Approximate values from a learned model for known or invented materials (not first-principles results):

crystal; symmetry; method; remark; result
tetragonal Fe₆Ge₃SO₂; I4̄, #82; ML-r2SCAN; -; unscreened plasma frequency 1.56 eV
44HfO₂–19Al₂O₃–36.9GeO₂ glass (mol%); -; ML-r2SCAN+rVV10; a learned potential made the glass; volumetric mass density 6.08 g/cm^3
hexagonal Ba₅CdAl₅; P6̄m2, #187; ML-r2SCAN; -; formation energy per atom -0.28 eV per atom
monoclinic Mg₂Bi₂O₅; P2₁/c, #14; ML-r2SCAN; -; shear modulus of elasticity 39.4 GPa
monoclinic Cs₇SbTe₂; P2₁/m, #11; ML-HSE06; -; electronic dielectric constant 4.66
Pm-3m YB6(110) on Pnma SrCaSn(100); -; ML-r2SCAN+rVV10 with HSE06 band edges; this method failed a lab check; n-SBH 0.45 eV
P3̄m1 lanthanum oxysulfide (011̄1) covered by I4̄2d silver indium telluride (001); -; ML-r2SCAN+rVV10; this method failed a lab check; ideal work of separation 0.36 J/m²
Au3SnSb; P21/m; ML-r2SCAN+rVV10; -; predicted VBM–CBM gap 0.00 eV